Wherever a method is named below, the value is a machine-learned estimate of what it would give, not a calculation or measurement. Some random noise has been added.

Entry for germanium with S substituting for Ge sitting right next to an extra Hf atom between lattice sites: estimated HSE06 defect-pair binding energy (all species neutral, positive for attraction) = 2.24 eV.
Applied to a substitutional Sc atom with an interstitial Mn atom as its nearest neighbour in Si (remark: all defects neutral), estimated HSE06 gives the defect-pair binding energy as 2.0 eV.
At the estimated HSE06 level, the pair binding energy (energy of the isolated neutral defects minus that of the neutral pair) for one Co atom in place of a host Si atom directly beside P on the Si sublattice in silicon is 1.8 eV.
The short answer is that the estimated HSE06 incremental binding energy (separate cluster and interstitial minus the combined complex, all neutral) for a single Cu interstitial added to the vacancy-centred NV cluster in germanium is 3.4 eV.
For S occupying one Ge site paired with one Hf atom in an interstitial position at nearest-neighbour distance in SiGe, ordered as zinc blende (the real alloy is random) (remark: all defects neutral), the defect-pair binding energy expected from estimated HSE06 is 2.1 eV.
In estimated HSE06, the interstitial-to-cluster binding energy associated with silicon containing an interstitial Ti atom attached to a vacancy whose nearest neighbours include two Zn (remark: all defects neutral) is 1.99 eV.
The table lists the estimated HSE06 defect binding energy (pair and separate parts all uncharged, positive means bound) for a complex of Mg occupying one Si site and O at an interstitial site at nearest-neighbour separation in SiGe (F-43m) as 0.32 eV.
Turning to the 1NN complex of Zr on the Si sublattice with an extra O atom between lattice sites in SiGe (F-43m), the estimated HSE06 neutral complex binding energy amounts to 1.15 eV.
Estimated HSE06 attachment energy (one extra neutral interstitial joining a neutral cluster, positive if bound) for an extra Cl atom between lattice sites attached to the vacancy-centred Al4V cluster in silicon: about 5.4 eV.
Q: What is the estimated HSE06 neutral-interstitial binding energy for S at an interstitial site held at a vacancy with three Sb on neighbouring lattice sites in silicon? A: 2.09 eV.
The total binding energy (neutral cluster relative to all its separate neutral parts, positive if bound) for a complex of one vacancy and one Sn and one N on adjoining lattice sites in silicon, according to estimated HSE06, is 3.4 eV.
Density functional theory with estimated HSE06 puts the sequential binding energy (energy with which the preformed neutral cluster holds one further neutral interstitial) for interstitial Mo trapped by the BeV complex in germanium at about 3.2 eV.
Density functional theory with estimated HSE06 puts the neutral-pair binding energy (positive when the pair is more stable than its separate neutral parts) for substitutional Br adjacent to a single W interstitial in Ge at about 1.81 eV.
Applied to an extra Co atom between lattice sites held at the vacancy-dopant cluster GaV in Si (Fd-3m), estimated HSE06 gives the sequential binding energy (energy with which the preformed neutral cluster holds one further neutral interstitial) as 3.31 eV.
Estimated HSE06 binding energy (cost of moving the two defects far apart, all species neutral) for the Sb-on-Ge substitution next to the Hf interstitial in Ge: about 0.50 eV.
The short answer is that the estimated HSE06 capture energy (drop in energy on adding one neutral interstitial to the neutral cluster) for interstitial S added to a dopant-vacancy complex of composition As2V in Si is 3.70 eV.
The entry for the complex formed when a single Nb interstitial joins the Sn3V cluster in Ge (Fd-3m) (remark: all defects neutral) records the estimated HSE06 incremental interstitial binding energy as 2.8 eV.
